Estimates for ideal, clean interfaces

| Formula | Theory | Remark | Work of separation [J/m^2] |
|---|---|---|---|
| tetragonal TaRu(101) on a CrB-type TaB(111) substrate | ML-predicted r2SCAN+rVV10 | - | 5.21 |
| P4/mmm NbRu(101) on P21/c Ca3WO6(001) | ML-predicted r2SCAN+rVV10 | this method failed a lab check: work of separation | 2.09 |
| cubic CoGa(110) on a cubic SrPd2(100) substrate | ML-predicted r2SCAN+rVV10 | - | 2.55 |
| NiAs-type RhTe(10-10) on a hexagonal Pt2Ge(10-11) substrate | ML-predicted r2SCAN+rVV10 | - | 1.57 |
| hexagonal Ta2GaC(0001) on a hexagonal PbI2(0001) substrate | ML-predicted r2SCAN+rVV10 | this method failed a lab check: work of separation | 0.7 |
| orthorhombic perovskite KNbO3(010) on a trigonal Si3N4(10-10) substrate | ML-predicted r2SCAN+rVV10 | - | 2.38 |
| Fm-3m PtIn2(111) on R-3m NaInS2(10-14) | ML-predicted r2SCAN+rVV10 | this method failed a lab check: work of separation | 0.62 |
| α-Ti3SiC2(0001) on an orthorhombic Ti3B4(001) substrate | ML-predicted r2SCAN+rVV10 | - | 4.11 |
| I41/amd Sn(100) on P42/mnm MnO2(110) | ML-predicted r2SCAN+rVV10 | this method failed a lab check: work of separation | 1.49 |
| cubic Ca(110) on a rhombohedral RbLaSe2(10-14) substrate | ML-predicted r2SCAN+rVV10 | this method failed a lab check: work of separation | 0.55 |
| tetragonal Mo5Ge3(110) on a tetragonal W2B(211) substrate | ML-predicted r2SCAN+rVV10 | - | 4.74 |
| δ-TaNi3(001) on a trigonal SrZn2P2(10-11) substrate | ML-predicted r2SCAN+rVV10 | this method failed a lab check: work of separation | 1.88 |
| cubic SrSe(100) on a hexagonal WS2(0001) substrate | ML-predicted r2SCAN+rVV10 | - | 0.31 |
| hexagonal TaB2(10-11) on a tetragonal Sm2O2Te(101) substrate | ML-predicted r2SCAN+rVV10 | this method failed a lab check: work of separation | 1.13 |
| ζ-Fe2N-type W2C(010) on an orthorhombic Na2PtO2(011) substrate | ML-predicted r2SCAN+rVV10 | this method failed a lab check: work of separation | 1.45 |
| hexagonal PtSb(10-10) on a hexagonal Hf3Al3C5(0001) substrate | ML-predicted r2SCAN+rVV10 | - | 2.27 |
| cubic Nb3Al2C(100) on a rhombohedral AgScO2(01-12) substrate | ML-predicted r2SCAN+rVV10 | this method failed a lab check: work of separation | 2.33 |
| P4/mbm Ta3B2(100) on Pm-3n V3Si(110) | ML-predicted r2SCAN+rVV10 | - | 5.46 |
| Fm-3m Cu(100) on Fm-3m Mg2Sn(111) | ML-predicted r2SCAN+rVV10 | this method failed a lab check: work of separation | 1.57 |
| Pmmn RuB2(001) on I4/mcm Pt3Ge(101) | ML-predicted r2SCAN+rVV10 | - | 4.15 |
| hexagonal NbSi2(10-11) on a TaN(10-10) (P-6m2) substrate | ML-predicted r2SCAN+rVV10 | - | 2.15 |
| cubic CaS(100) on a matlockite-type NdOCl(001) substrate | ML-predicted r2SCAN+rVV10 | - | 0.75 |
| cubic ZrN(100) on a tetragonal Hf2Ge(101) substrate | ML-predicted r2SCAN+rVV10 | - | 2.5 |
| tetragonal V8N(110) on a cubic GeTe(110) substrate | ML-predicted r2SCAN+rVV10 | this method failed a lab check: work of separation | 2.94 |
| cubic Ti2C(100) on a cubic KMnF3(100) substrate | ML-predicted r2SCAN+rVV10 | this method failed a lab check: work of separation | 2.66 |
| cubic YMg(100) on an orthorhombic FeP2(101) substrate | ML-predicted r2SCAN+rVV10 | this method failed a lab check: work of separation | 3.45 |
| cubic AgBr(110) on a tetragonal Cu2S(101) substrate | ML-predicted r2SCAN+rVV10 | - | 0.58 |
| ζ-Fe2N-type W2C(010) on an orthorhombic CaTi2O4(010) substrate | ML-predicted r2SCAN+rVV10 | - | 3.3 |
| YB2(10−11) (aluminium diboride structure) with an Ag(111) overlayer | ML-predicted r2SCAN+rVV10 | this method has passed no lab check, and failed one on pairs that react | 2 |
| B1 TbTe(100) on a cubic CdSe(100) substrate | ML-predicted r2SCAN+rVV10 | this method failed a lab check: work of separation | 0.94 |
| tetragonal Pt2Si(112) on a trigonal TiTe2(0001) substrate | ML-predicted r2SCAN+rVV10 | - | 0.92 |
| P4/mmm CuAu(001) on P4/nmm PaAs2(001) | ML-predicted r2SCAN+rVV10 | - | 2.74 |